Surrogate-model predictions

surrogate r2SCAN+rVV10 predicts that BP(110) (F-43m) grown on MgF₂(110) (P4₂/mnm) has a work of separation per unit area of 0.4 J/m^2. surrogate r2SCAN+rVV10 predicts that CaS(100) (Fm-3m) grown on SrHfO₃(010) (Pnma) has a work of separation per unit area of 1.8 J/m^2. surrogate r2SCAN+rVV10 predicts that HfN(100) (Fm-3m) grown on B(01-12) (R-3m) (remark: this method failed a lab check: work of separation) has a work of separation per unit area of 3 J/m^2. surrogate r2SCAN+rVV10 gives Sn(100) bonded to Ti-terminated CaTiO₃(010) (orthorhombic perovskite structure) (remark: this method failed a lab check: a work of adhesion's change between two substrates) an interface separation energy of 0.6 J/m^2. surrogate r2SCAN+rVV10 predicts that Ag₂SiO₃(001) (P2₁2₁2₁) grown on Ca₃AsN(100) (Pnma) has a work of separation per unit area of 3 J/m^2. surrogate r2SCAN+rVV10 predicts that YGa₂(11-20) (P6/mmm) grown on Ag(110) (Fm-3m) has a work of separation per unit area of 2 J/m^2. surrogate r2SCAN+rVV10 gives GeO₂(100) (P4₂/mnm) grown on BaMg₂P₂(10-11) (P-3m1) a work of separation per unit area of 0.8 J/m^2. surrogate r2SCAN+rVV10 predicts that ZrO₂(210) (Pca2₁) grown on MgTiO₃(01-12) (R-3) has a work of separation per unit area of 1.9 J/m^2. surrogate r2SCAN+rVV10 predicts that Ce(001) bonded to Ca-terminated CaSnO₃(010) (orthorhombic perovskite structure) (remark: this method failed a lab check: a work of adhesion's change between two substrates) has an interface separation energy of 1.6 J/m^2. surrogate r2SCAN+rVV10 gives As₂Se₃(010) (P2₁/c) grown on BaSiF₆(11-20) (R-3m) a work of separation per unit area of 0.2 J/m^2. surrogate r2SCAN+rVV10 gives R-3m B13C2(0001) on P63/mmc Ru(10-11) a work of separation per unit area of 4.9 J/m^2. surrogate r2SCAN+rVV10 predicts that R-3m RbYS2(0001) on P63mc InN(0001)A has a work of separation per unit area of 0.3 J/m^2. surrogate r2SCAN+rVV10 gives Pd(111) bonded to Ta-terminated TaN(0001) (ε-TaN structure) (remark: this method has passed no lab check, and failed one on pairs that react) an interface separation energy of 5.7 J/m^2. surrogate r2SCAN+rVV10 gives Be(0001) bonded to Ta-terminated TaN(0001) (ε-TaN structure) (remark: this method has passed no lab check, and failed one on pairs that react) an interface separation energy of 4.8 J/m^2. surrogate r2SCAN+rVV10 predicts that RbBr(110) (Fm-3m) grown on BaF₂(110) (Fm-3m) has a work of separation per unit area of 0.3 J/m^2. surrogate r2SCAN+rVV10 gives Sr(001) bonded to BaWO₄(101) (scheelite structure) (remark: this method failed a lab check: a work of adhesion's change between two substrates) an interface separation energy of 0.7 J/m^2. surrogate r2SCAN+rVV10 predicts that Pb(001) bonded to SrMoO₃(110) (cubic perovskite structure) (remark: this method has passed no lab check, and failed one on pairs that react) has an interface separation energy of 0.7 J/m^2. surrogate r2SCAN+rVV10 predicts that P63/mmc C(0001) on P63/mmc NbSe2(0001) has a work of separation per unit area of 0.3 J/m^2. surrogate r2SCAN+rVV10 gives K₃AuO(100) (Pm-3m) grown on GeAsSe(001) (Pnna) a work of separation per unit area of 0.5 J/m^2. surrogate r2SCAN+rVV10 gives Th₃P₄(110) (I-43d) grown on Li₂Se(110) (Fm-3m) a work of separation per unit area of 1 J/m^2. surrogate r2SCAN+rVV10 predicts that HoTl(111) (Pm-3m) grown on Fe₄N(111) (Pm-3m) has a work of separation per unit area of 3.3 J/m^2. surrogate r2SCAN+rVV10 gives NbSe₂(0001) (P6₃/mmc) grown on CaSe(100) (Fm-3m) (remark: this method failed a lab check: work of separation) a work of separation per unit area of 0.4 J/m^2. surrogate r2SCAN+rVV10 gives TbHg(111) (Pm-3m) grown on Ru(0001) (P6₃/mmc) a work of separation per unit area of 3.5 J/m^2. surrogate r2SCAN+rVV10 predicts that VN(100) (Fm-3m) grown on NiAl(110) (Pm-3m) has a work of separation per unit area of 1.8 J/m^2. surrogate r2SCAN+rVV10 predicts that TaGe₂(10-11) (P6₂22) grown on Mo₂GaC(0001) (P6₃/mmc) has a work of separation per unit area of 4.2 J/m^2. surrogate r2SCAN+rVV10 gives YPd₃(111) (Pm-3m) grown on NdGa₂(0001) (P6/mmm) a work of separation per unit area of 2.9 J/m^2. surrogate r2SCAN+rVV10 predicts that Pt(111) (Fm-3m) grown on YAg(111) (Pm-3m) has a work of separation per unit area of 4.8 J/m^2. surrogate r2SCAN+rVV10 predicts that Li(100) (Im-3m) grown on TaP(101) (I4₁md) has a work of separation per unit area of 2.6 J/m^2. surrogate r2SCAN+rVV10 predicts that TiC(100) (Fm-3m) grown on GdSb(100) (Fm-3m) has a work of separation per unit area of 2 J/m^2. surrogate r2SCAN+rVV10 gives Pm-3m PrCd(100) on Pm-3n Mo3Si(110) a work of separation per unit area of 3.4 J/m^2. surrogate r2SCAN+rVV10 predicts that Pm-3m LaMg(110) on Fd-3m LaRu2(100) has a work of separation per unit area of 2.7 J/m^2. surrogate r2SCAN+rVV10 predicts that Ti₃AlC(110) (Pm-3m) grown on LaYO₃(001) (Pnma) (remark: this method failed a lab check: work of separation) has a work of separation per unit area of 2.4 J/m^2.